P63/m Ti3Se4(10-10) on P63/m Si3N4(10-10) / ML-r2SCAN+rVV10 (remark: this method failed a lab check) / work of separation 2.0 J/m²
interface between Sc(0001) and Sr-ended orthorhombic perovskite-structured SrHfO3(010) / ML-r2SCAN+rVV10 (remark: this method failed a lab check) / work of separation 1.5 J/m²
monoclinic RuK2Br6 (space group No. 12) / ML-r2SCAN+rVV10 / energy of formation -1.1 eV/atom
HfO2 (space group P21/c), F on O's site / ML-DD-RSH-CAM (remark: further charges may be stable) / transition level above valence band (0/-1) 6.6 eV
cubic GaCuRhSc(211) (space group No. 216) / ML-DFT-r2SCAN / work function 3.8 eV
orthorhombic GaEu2Si (space group No. 38) / ML-r2SCAN+rVV10 / plasma frequency 2.1 eV
Pnnm CaBr2(010) on Fm-3m SrSe(100) / ML-r2SCAN+rVV10 with HSE06 band edges / valence offset (film less substrate) -1.9 eV
orthorhombic PbRbBr2Cl (space group No. 63) / ML-r2SCAN+rVV10 / mean electron mass 0.7 m_e
rhombohedral Sb (antimony) (space group No. 166), dilute-limit Mn incorporation / ML-r2SCAN+rVV10 / heat of solution from its element 0.6 eV
tetragonal Be2Si9O20 (space group No. 121), temperature: 300 / ML-DFT-r2SCAN / mean lattice thermal conductivity with one isotope of each element at 300 K by the Boltzmann equation in r2SCAN 3 W/(m K)
amorphous Al79Y21 oxide / ML-DFT-r2SCAN (remark: a learned potential made the glass) / static dielectric constant 11
hexagonal Zr2SiC (space group No. 194) / ML-DFT-PBEsol / bulk modulus 159 GPa
1L-Bi2Te3/TiC(100) / ML-r2SCAN+rVV10 / unrelaxed work of separation 0.4 J/m²
Sm2Zr2O7 (space group Fd-3m), Zr vacancy / ML-DFT-HSE06 (remark: further charges may be stable; 4f levels left out) / transition level above valence band (+1/0) 1.6 eV
tetragonal RuMnLaP2 (space group No. 119) / ML-DFT-r2SCAN / plasma frequency 2.6 eV
a-GeSbSe (atomic ratio Ge:Sb:Se = 29:28:43) / ML-r2SCAN+rVV10 (remark: a learned potential made the glass) / Young's modulus 28 GPa
Ni2PtCu (space group I4/mmm) / ML-DFT-r2SCAN / phonon-limited resistivity at 300 K 5 μΩ cm
bilayer of ThNI / ML-r2SCAN+rVV10 (remark: this method failed a lab check) / work of separation 0.28 J/m²
Pd (palladium), dilute-limit P incorporation / ML-DFT-r2SCAN / heat of solution from its element -0.9 eV
tetragonal Ba2Ni14P7Pd2N (space group No. 87) / ML-DFT-r2SCAN / plasma frequency 2.6 eV
orthorhombic Rh6Ti5W (space group No. 71) / ML-DFT-r2SCAN / estimated band gap 0.0 eV
triclinic HfNa2Si2O7 (space group No. 2), Nb incorporated on the Hf sublattice (NbHf), optimal growth conditions for forming the defect / ML-r2SCAN with HSE06 band edges (remark: further charges may be stable) / formation energy with Fermi level in mid gap 0.5 eV
a-Hf0.7La0.3O1.13N0.48 deposited on 1L-MoS2 / ML-r2SCAN with hybrid band edges (remark: a learned potential made the glass; this method failed a lab check) / electron barrier 2.6 eV
NdPdBi(110)/trigonal SiO2(10-11) junction, coincidence cell 2 / ML-r2SCAN+rVV10 with HSE06 band edges (remark: 4f levels left out) / valence offset (film less substrate) 5.0 eV